Machine-learning estimates, not calculations

{"compound": "4H-SiC", "system": "Si monovacancy as a nearest neighbour of P substituting for Si", "method": "ML-HSE06", "remark": "shallow levels aren't counted", "-1/-2 thermodynamic level (from VBM) [eV]": 2.32}
{"compound": "monoclinic HfO2", "system": "In on Hf's site next to Y on Hf's site", "method": "estimated HSE06", "binding energy of the +1 complex [eV]": 0.99}